# Values estimated by a neural network for possibly hypothetical materials (not simulated directly)

Task: estimate the ML-r2SCAN result for the AlSb(001)/PtZn interface.
Answer: interfacial energy 0.10 J m⁻²